Q: What does ML-r²SCAN give for a dilute Ge impurity in zirconium [#225]?
A: The enthalpy of dissolution of the solute from its elemental form is -1.08 eV.